Estimates, from a fitted model

For each compound: ML-estimated energy gap [eV]; ML-estimated volume per atom [Å³ per atom]; ML-estimated formation enthalpy [eV/atom]; ML-estimated Debye temperature [K]
Y0.05Mg0.95O = 7.43, 9.6, -3.1, 871
Na2ZnSiS4 = 3.83, 21, -1.2, 292
Sc5TlS8 (scandium thallium sulfide) = 1.78, 22, -2.0, 340
Pb0.03Ti0.97O2 = 3.14, 10.8, -3.2, 699
Sr0.94Zn0.06MoO4 (strontium zinc molybdenum oxide) = 4.31, 14.5, -2.6, 353
PbTe0.6Se0.322O0.028S0.05 = 0.33, 31, -0.41, 165
Cs2Hg3S8Sn2 = 2.60, 29, -0.67, 147
V2HfTe4 (vanadium hafnium telluride) = 0.08, 25, -0.75, 208